Calculated results with some random noise added

approximate HSE06 predicts that Mn on Ga's site next to interstitial N in wurtzite GaN [P63mc] has an association energy for Mn_{Ga}[-] + N_{i}[+] -> (Mn_{Ga}-N_{i})[0] (> 0 is attractive) of 1.5 eV.
approximate HSE06 gives B on C's site next to Cl on C's site in 4H-SiC [P63mc] a (-/0) level's depth below the conduction band minimum of 0.43 eV.
approximate HSE06 gives a F substitutional on O adjacent to a Mg substitutional on Al (F_{O}–Mg_{Al}) in corundum (Al2O3) an association energy for F_{O}[-] + Mg_{Al}[-] -> (F_{O}-Mg_{Al})[2-] (> 0 is attractive) of 0.38 eV.
approximate HSE06 predicts that a H interstitial defect adjacent to a H interstitial defect (H_{i}–H_{i}) in baddeleyite-type HfO2 has an association energy for H_{i}[-] + H_{i}[-] -> (H_{i}-H_{i})[2-] (> 0 is attractive) of -0.63 eV.